formula & symmetry & system & functional & remark & result \\
\hline
Cd2ZnSe3 & Cmc21 & (710) surface, from the bulk band edges & ML-r2SCAN meta-GGA & - & ionization energy 6.0 eV \\
GeSe2 & P21/c & (100) surface, from the bulk band edges & ML-HSE06 hybrid DFT & - & ionization energy 6.3 eV \\
amorphous S$_{59}$Ge$_{21}$Ga$_{12}$Si$_{8}$ & - & - & ML-r2SCAN+D3 & a learned potential made the glass & formation energy -0.4 eV/atom \\
cubic ZrO$_{2}$ (110)/Li$_{3}$N (10$\bar{1}$0) interface & - & - & ML-r2SCAN+rVV10 with HSE06 band edges & - & valence offset (film less substrate) -2.1 eV \\
MnMoO(PO$_{4}$) & I$\bar{4}$3m, #217 & - & ML-r2SCAN meta-GGA & - & static permittivity 12 \\
Sr5Ta4O15 & P-3c1 & - & ML-DD-RSH-CAM with spin-orbit coupling & - & predicted band gap 6.1 eV \\
Zn-doped Ru at 550 K & - & - & ML-r2SCAN meta-GGA & - & free energy of segregation to grain boundaries -0.5 eV \\
interface of Zn$_{0.75}$Mg$_{0.25}$S$_{0.4375}$Te$_{0.5625}$ with In$_{0.625}$Al$_{0.0625}$Ga$_{0.3125}$As (substrate: InP(001)) & - & - & ML-HSE06 + SOC & this method failed a lab check & hole barrier from the first layer into the second -0.5 eV \\
monolayer SnSe$_{2}$ contacted by V (110) & - & - & ML-r2SCAN+rVV10 & - & unrelaxed work of separation 6.9 J/m² \\
TiAl (001) deposited on Si$_{3}$Ge (210) [diamond structure (310)] & - & - & ML-r2SCAN+rVV10 & this method failed a lab check & work of separation 3.9 J/m² \\
Sr$_{4}$LiY$_{2}$AgSe$_{8}$ & P2$_{1}$/c, #14 & - & ML-r2SCAN meta-GGA & - & electronic permittivity 5.8 \\
Sr$_{2}$B$_{2}$O$_{5}$ & P2$_{1}$/c, #14 & - & ML-r2SCAN meta-GGA & - & electronic permittivity 2.7 \\
amorphous As$_{64}$S$_{32}$Se$_{4}$ & - & - & ML-HSE06 hybrid DFT & a learned potential made the glass & predicted gap without tail states 2.1 eV \\
monolayer GaTe contacted by As (0001) & - & - & ML-r2SCAN+rVV10 with HSE06 band edges & this method failed a lab check & electron barrier 0.7 eV \\
Mo$_{2}$SiO$_{8}$ & C2, #5 & neutral Mo vacancy, Mo-rich & ML-r2SCAN meta-GGA & - & defect formation energy 11.9 eV \\
CoRuSb$_{4}$ & P2/m, #10 & (1 0 1) surface & ML-r2SCAN meta-GGA & - & work function 4.7 eV \\
C$_{18}$H$_{10}$Br$_{2}$N$_{2}$O$_{4}$ & P2$_{1}$/c, #14 & (0 1 0) surface & ML-r2SCAN+rVV10 & - & ionization energy 5.6 eV \\
Pt & Fm$\bar{3}$m, #225 & Sc as a dilute alloying solute & ML-r2SCAN meta-GGA & - & heat of solution from its element -4.4 eV \\
film of La (111) on Ta$_{3}$N$_{5}$ (110) & - & - & ML-r2SCAN+rVV10 & this method failed a lab check & work of separation 2.4 J/m² \\
PdO$_{2}$ & Fdd2, #43 & - & ML-r2SCAN meta-GGA & - & electronic permittivity 13 \\
K2Sc2Bi2Se & I4/mmm & - & ML-HSE06 hybrid DFT & - & predicted band gap 0.0 eV \\
amorphous Si$_{0.53}$P$_{0.31}$Al$_{0.16}$O$_{1.17}$N$_{0.6}$ & - & - & ML-r2SCAN meta-GGA & a learned potential made the glass & static dielectric constant 5.8 \\
amorphous Al$_{0.54}$Hf$_{0.46}$O$_{0.69}$N$_{0.69}$ & - & - & ML-r2SCAN+rVV10 & a learned potential made the glass & density 6.8 g/cm³ \\
MgCdSe$_{2}$ & P$\bar{4}$m2, #115 & - & ML-HSEsol & without LO-TO splitting & top optical phonon 292 cm-1 \\
Sc$_{6}$Al$_{7}$FeNi$_{2}$ & P$\bar{4}$m2, #115 & (2 1 0) surface & an ML model of the study of adsorption in HSE06+D4 (starting from r2SCAN's structures) & - & adsorption energy of H by HSE06+D4 -1.1 eV \\
CaAlSi$_{2}$ & P$\bar{3}$m1, #164 & (10$\bar{1}$0) surface & ML-r2SCAN meta-GGA & - & work function 3.0 eV \\
Ti$_{5}$Ge$_{3}$ on top of β-Ga$_{2}$O$_{3}$ (100) & - & - & ML-r2SCAN with HSE06 band edges & this method failed a lab check & electron barrier 0.2 eV \\
NiPd$_{2}$CuC & P4mm, #99 & - & ML-r2SCAN meta-GGA & - & plasma frequency 4.5 eV \\
Si$_{5}$O(PO$_{4}$)$_{6}$ & R$\bar{3}$, #148 & C substituting for O & ML-r2SCAN with HSE06 band edges & further charges may be stable & transition level above valence band (0/-1) 4.4 eV \\
tetragonal HfO$_{2}$ (100)/rhombohedral Ga$_{2}$O$_{3}$ (01$\bar{1}$2) interface & - & - & ML-r2SCAN+rVV10 with HSE06 band edges & - & valence offset (film less substrate) 0.2 eV \\
Zn$_{2}$BeTe$_{3}$ & Cmc2$_{1}$, #36 & I substituting for Te & ML-r2SCAN+rVV10 with HSE06 band edges & further charges may be stable & transition level above valence band (+1/0) 2.3 eV \\
ScInGa$_{2}$S$_{6}$ & P3$_{1}$, #144 & paired Sc-on-Ga and Ga-on-Sc antisites, charge: 0 & ML-r2SCAN+rVV10 & - & energy to exchange two nearby atoms 1.0 eV \\